Approximate values from a learned model for possibly hypothetical materials.

CaAcFeNbO6 in I-4 / ML-r2SCAN+U / m_e* 2.8 m_0
MgIn2SiP4 in Pc, monoclinic / ML-r2SCAN meta-GGA / isotope-pure κ_ph at T = 300 K, averaged over directions (BTE, r2SCAN) 17.2 W/mK